Estimates, from a fitted model

ML-estimated enthalpy of formation [eV/atom]:
Tl₂B₂Pd₇: -0.33
AuSi: -0.05
BaHfPt₃Pb₃: -0.67
COF: -1.2
Lu₂Fe₃S₂Br₁₁: -1.2
Cs3P2S11: -0.77
BeTm2O4: -3.7
EuGd₂: -0.05
CoHSO5: -1.4
FeGeW: -0.08
ZnAgI₃: -0.59
HfSn₂O₆: -2.6
Pd₅Sb₃: -0.51
Sm₂Ti₃O₉: -3.6
cobalt diboride (P6/mmm): -0.17
BAlSe₃: -0.65